Estimated by a model fitted to DFT

Within surrogate r²SCAN+rVV10, C2/m Nb$_{2}$Se(001) with a Cmcm SrSn(010) overlayer is found to have a work of separation of 0.86 J/m². Within surrogate r²SCAN+rVV10, Ru(0001)/Ca-ended CaZrO$_{3}$(010) (remark: this method failed a lab check: a work of adhesion's change between two substrates) is found to have a work of separation of 1.23 J/m². Within surrogate r²SCAN+rVV10, P$\bar{4}$m2 AlInP$_{2}$(112) [zincblende (110)] with a R$\bar{3}$m As(0001) overlayer (remark: this method failed a lab check: work of separation) is found to have a work of separation of 0.44 J/m². Pa$\bar{3}$ CoS$_{2}$(100) with a Fm$\bar{3}$m Rh(111) overlayer was studied in surrogate r²SCAN+rVV10, where its work of separation equals 2.56 J/m². Within surrogate r²SCAN+rVV10, Pm$\bar{3}$m NbRh$_{3}$(110) with an I4/mcm Pt$_{3}$Ge(211) overlayer is found to have a work of separation of 4.78 J/m². P63/mcm Zr5Si3(10-10) on Pm-3m SrHg(110) was studied in surrogate r²SCAN+rVV10, where its work of separation equals 2.08 J/m². Within surrogate r²SCAN+rVV10, P6$_{3}$mc CdS(10$\bar{1}$0) with a P$\bar{3}$m1 SrZn$_{2}$P$_{2}$(0001) overlayer is found to have a work of separation of 0.95 J/m². Cmmm Ta$_{5}$B$_{6}$(010) with a Pnnm NiSb$_{2}$(010) overlayer was studied in surrogate r²SCAN+rVV10, where its work of separation equals 2.35 J/m². Fm$\bar{3}$m TaN(100) with a Pm$\bar{3}$m TaIr$_{3}$(110) overlayer was studied in surrogate r²SCAN+rVV10, where its work of separation equals 4.01 J/m². P$\bar{4}$2$_{1}$m BaS$_{3}$(100) with a P$\bar{3}$m1 MgAl$_{2}$C$_{2}$(10$\bar{1}$1) overlayer was studied in surrogate r²SCAN+rVV10, where its work of separation equals 1.05 J/m². P3$_{1}$21 IrGe$_{4}$(0001) with a P4/mbm V$_{3}$B$_{2}$(110) overlayer was studied in surrogate r²SCAN+rVV10, where its work of separation equals 4.33 J/m². Within surrogate r²SCAN+rVV10, P6$_{3}$mc CdS(11$\bar{2}$0) with a P4/mbm Nb$_{3}$B$_{2}$(100) overlayer (remark: this method failed a lab check: work of separation) is found to have a work of separation of 2.16 J/m².